Estimates for ideal, clean interfaces

[estimated r2SCAN+rVV10] LaBr3(11-20)/ScAuSn(100) stack: work of separation per unit area = 0.73 J/m^2
[estimated r2SCAN+rVV10] Sr(10-11)/BaZrO3(100) stack (remark: this method failed a lab check: work of separation): work of separation per unit area = 1.49 J/m^2
[estimated r2SCAN+rVV10] Sr(0001)/BaMg2Sb2(0001) stack (remark: this method failed a lab check: work of separation): work of separation per unit area = 0.9 J/m^2
[estimated r2SCAN+rVV10] TaO2(100)/Mo2B(101) stack: work of separation per unit area = 2.52 J/m^2
[estimated r2SCAN+rVV10] Cmcm TiSi2(010) on P4/mmm MnAl(001): work of separation per unit area = 3.69 J/m^2
[estimated r2SCAN+rVV10] Pm-3m BaMoO3(110) on Fm-3m ZrC(100): work of separation per unit area = 1.52 J/m^2
[estimated r2SCAN+rVV10] NiAl(110) on top of SrMoO4(112) (remark: this method failed a lab check: a work of adhesion's change between two substrates): interface separation energy = 0.76 J/m^2
[estimated r2SCAN+rVV10] Fm-3m RbCl(110) on Fd-3m C(111): work of separation per unit area = 0.03 J/m^2
[estimated r2SCAN+rVV10] F-43m CuI(111)A on P-3m1 SrMg2Bi2(0001): work of separation per unit area = 0.57 J/m^2
[estimated r2SCAN+rVV10] Ir(111) on top of MoN-terminated MoN(11−20) (remark: this method has passed no lab check, and failed one on pairs that react): interface separation energy = 4.18 J/m^2
[estimated r2SCAN+rVV10] LuPd(110)/Mo2C(111) stack: work of separation per unit area = 3.14 J/m^2
[estimated r2SCAN+rVV10] Ni2Si(001)/LaOF(100) stack (remark: this method failed a lab check: work of separation): work of separation per unit area = 1.05 J/m^2
[estimated r2SCAN+rVV10] P63/mmc Zr(10-11) on P42/ncm AuBr(001) (remark: this method failed a lab check: work of separation): work of separation per unit area = 3.53 J/m^2
[estimated r2SCAN+rVV10] Ta4AlC3(0001)/Te2O5(001) stack (remark: this method failed a lab check: work of separation): work of separation per unit area = 3.35 J/m^2
[estimated r2SCAN+rVV10] Pnma SrZrO3(010) on R-3m NaYS2(10-14): work of separation per unit area = 1.76 J/m^2
[estimated r2SCAN+rVV10] Zr5Te4(110)/TiB(101) stack: work of separation per unit area = 2.06 J/m^2
[estimated r2SCAN+rVV10] Pt3Sn(111) on TiSi2(111) (C54 structure) (remark: this method has passed no lab check, and failed one on pairs that react): interface separation energy = 3.03 J/m^2
[estimated r2SCAN+rVV10] AgMg(110) on top of rutile-type GeO2(101) (remark: this method failed a lab check: a work of adhesion's change between two substrates): interface separation energy = 2.67 J/m^2
[estimated r2SCAN+rVV10] Pt2Si(101)/hexagonal YSi2(10-11) stack: work of separation per unit area = 2.31 J/m^2
[estimated r2SCAN+rVV10] P3112 V6C5(0001) on R-3m Bi4Se3(0001): work of separation per unit area = 1.61 J/m^2
[estimated r2SCAN+rVV10] Fd-3m LaRu2(110) on P-43m Cu3NbS4(110) (remark: this method failed a lab check: work of separation): work of separation per unit area = 2.66 J/m^2
[estimated r2SCAN+rVV10] V8N(100)/ScB12(110) stack: work of separation per unit area = 6.15 J/m^2
[estimated r2SCAN+rVV10] Sc3InN(110)/InSb(110) stack (remark: this method failed a lab check: work of separation): work of separation per unit area = 1.95 J/m^2
[estimated r2SCAN+rVV10] Sb(0001) on top of PbF2(110) (remark: this method failed a lab check: a work of adhesion's change between two substrates): interface separation energy = 0.23 J/m^2
[estimated r2SCAN+rVV10] Fm-3m Ag(110) on P213 RuSi(110) (remark: this method failed a lab check: work of separation): work of separation per unit area = 2.21 J/m^2
[estimated r2SCAN+rVV10] P4/mmm NbIr(101) on Pm-3m YPt3(111): work of separation per unit area = 4.64 J/m^2
[estimated r2SCAN+rVV10] CdP2(010)/SrCaSn(100) stack: work of separation per unit area = 1.66 J/m^2
[estimated r2SCAN+rVV10] PdSi(101)/Sr2Si(001) stack (remark: this method failed a lab check: work of separation): work of separation per unit area = 1.71 J/m^2
[estimated r2SCAN+rVV10] Pm-3m LaPb3(110) on P4/mmm CuAu(001): work of separation per unit area = 2.32 J/m^2
[estimated r2SCAN+rVV10] Cr2AlC(0001)/Pd(100) stack: work of separation per unit area = 5.43 J/m^2
[estimated r2SCAN+rVV10] R-3m Sb2Te3(0001) on P63mc CdS(0001)B: work of separation per unit area = 0.39 J/m^2
[estimated r2SCAN+rVV10] P4/mmm PdHg(101) on Pnma Ca2Ge(100) (remark: this method failed a lab check: work of separation): work of separation per unit area = 1.36 J/m^2